Machine-learning estimates, not calculations

formula	space group	case	method	result
4H-SiC	-	N on Si's site next to interstitial O	ML-estimated HSE06	binding energy at E_F = the conduction band's bottom 1.16 eV
β-Ga2O3	-	nearest-neighbour configuration of Fe substituting for Ga and Fe on the Ga sublattice	surrogate HSE06	charge-conserving binding energy for Fe_Ga(-1) + Fe_Ga(0) → Fe_Ga–Fe_Ga(-1) 0.06 eV
alpha-Al2O3	R-3c	In_Al-H_i complex	ML-estimated HSE06	binding energy of the neutral pair 0.16 eV
monoclinic HfO2	-	Ca at a site normally held by Hf as a nearest neighbour of one Re atom in place of a host Hf atom	estimated HSE06	association energy for Ca_Hf(-2) + Re_Hf(0) → Ca_Hf–Re_Hf(-2) 0.17 eV
crystalline InGaZnO4, with Ga and Zn ordered in rows	-	nearest-neighbor pair of a missing Zn atom and a V_In vacancy	ML-HSE06	binding energy for v_In(0) + v_Zn(+1) → v_In–v_Zn(+1) 1.02 eV
rock-salt MgO	-	interstitial Co atom immediately neighbouring N substituting for O	estimated HSE06	binding energy of the pair in charge state +2 1.32 eV
c-Si	-	complex of a Pd_Si substitution and a Mn atom at an interstitial site	ML-predicted HSE06	binding energy of the +1 complex 1.29 eV
cassiterite (SnO2)	-	first-neighbour pair formed by an interstitial Cu atom and Zr on the Sn sublattice	surrogate HSE06	binding energy of the pair in charge state +2 0.29 eV
α-quartz SiO2	-	interstitial Cu next to interstitial F	ML-estimated HSE06	fixed-charge binding energy (q = +1) 1.93 eV
wurtzite ZnO	P63mc	interstitial F immediately neighbouring Cl on the O sublattice	ML-predicted HSE06	neutral complex dissociation energy 2.69 eV
sinoite (Si2N2O)	-	Ga_Si-H_i complex	estimated HSE06	binding energy (positive if they attract) (Fermi level at the valence band's top) 0.46 eV
germanium	-	nearest-neighbor pair of a S_Ge substitution and substitutional O on the Ge sublattice	surrogate HSE06	defect-pair binding energy for O_Ge(+1) + S_Ge(+1) → O_Ge–S_Ge(+2) 2.27 eV